Surrogate-model predictions

Formula  Theory  Remark  Result
Cu (111) in contact with Mo-terminated Mo3Si (001)  ML-r2SCAN+rVV10  this method has passed no lab check, and failed one on pairs that react  work of separation (WoS) 3.1 J m-2
film of TmAu (100) on Mn5Ge3 (10-10)  ML-r2SCAN+rVV10  -  work of interfacial separation 2.8 J m-2
film of RuB2 (110) on NdSF (001)  ML-r2SCAN+rVV10  this method failed a lab check: work of separation  work of interfacial separation 1.3 J m-2
film of BaZnO2 (01-12) on SrS (100)  ML-r2SCAN+rVV10  -  work of interfacial separation 1 J m-2
film of Pd7Se2 (10-1) on Ta2Se (001)  ML-r2SCAN+rVV10  -  work of interfacial separation 1 J m-2
film of VN (100) on Au (111)  ML-r2SCAN+rVV10  -  work of interfacial separation 1.3 J m-2
film of VNi3 (112) on Ca3VN3 (001)  ML-r2SCAN+rVV10  this method failed a lab check: work of separation  work of interfacial separation 2.9 J m-2
F-43m ZrCoBi(110) on Pnma GaO2H(100)  ML-r2SCAN+rVV10  -  work of interfacial separation 0.7 J m-2
Pm-3m ErMg(100) on Pm-3m ZrRh3(110)  ML-r2SCAN+rVV10  -  work of interfacial separation 4.4 J m-2
Fm-3m VH2(110) on P63/mmc Ti(10-11)  ML-r2SCAN+rVV10  -  work of interfacial separation 3.9 J m-2
Pm-3n V3Sn(100) on R-3m Bi2Se3(0001)  ML-r2SCAN+rVV10  this method failed a lab check: work of separation  work of interfacial separation 2.1 J m-2
Fm-3m TiC(100) on P4mm BaTiO3(100)  ML-r2SCAN+rVV10  this method failed a lab check: work of separation  work of interfacial separation 1.4 J m-2